Ce0.08Pr0.92? ML-estimated electrical resistivity is 93 μΩ cm.